Surrogate-model predictions

cubic TiIr3(100)/rhombohedral NaInS2(10-11) junction by surrogate r2SCAN+rVV10 (remark: this method failed a lab check: work of separation) -> work of separation 2.55 J/m²
bcc K(110)/orthorhombic CaTiO3(010) junction by surrogate r2SCAN+rVV10 (remark: this method failed a lab check: work of separation) -> work of separation 1 J/m²
Pm-3n Nb3Au(100) on Fm-3m YN(100) by surrogate r2SCAN+rVV10 (remark: this method failed a lab check: work of separation) -> work of separation 2.05 J/m²
Pnma Ni2Si(001) on Pm-3m SrZrO3(110) by surrogate r2SCAN+rVV10 (remark: this method failed a lab check: work of separation) -> work of separation 1.64 J/m²
zircon-type HfSiO4(101)/rhombohedral RbLaSe2(10-14) junction by surrogate r2SCAN+rVV10 -> work of separation 0.93 J/m²
orthorhombic V3B4(112)/hexagonal YCu5(11-21) junction by surrogate r2SCAN+rVV10 -> work of separation 3.57 J/m²
Cu(001) on top of Pd2Si(0001) (Fe2P structure) by surrogate r2SCAN+rVV10 (remark: this method has passed no lab check, and failed one on pairs that react) -> work of separation 2.85 J/m²
MAX-phase V2GaC(0001)/cubic Si(110) junction by surrogate r2SCAN+rVV10 (remark: this method failed a lab check: work of separation) -> work of separation 4.04 J/m²
orthorhombic BaCeO3(001)/trigonal HfS2(0001) junction by surrogate r2SCAN+rVV10 -> work of separation 0.55 J/m²
Pmmn TaNi3(100) on P-31m CaSb2O6(10-11) by surrogate r2SCAN+rVV10 (remark: this method failed a lab check: work of separation) -> work of separation 2.64 J/m²
orthorhombic Si2N2O(110)/rhombohedral IrF3(01-12) junction by surrogate r2SCAN+rVV10 -> work of separation 2.26 J/m²
orthorhombic Cu3Ge(001)/β-NaN3(11-20) junction by surrogate r2SCAN+rVV10 (remark: this method failed a lab check: work of separation) -> work of separation 0.45 J/m²
tetragonal Ta2Ni(101)/tetragonal MoO2(100) junction by surrogate r2SCAN+rVV10 -> work of separation 3.25 J/m²
tetragonal MoO2(001)/monoclinic BiVO4(010) junction by surrogate r2SCAN+rVV10 (remark: this method failed a lab check: work of separation) -> work of separation 2.16 J/m²
cubic YPt3(110)/monoclinic TaSe3(001) junction by surrogate r2SCAN+rVV10 -> work of separation 2.07 J/m²
Fm-3m TaN(100) on Pnnm InS(010) by surrogate r2SCAN+rVV10 (remark: this method failed a lab check: work of separation) -> work of separation 1.74 J/m²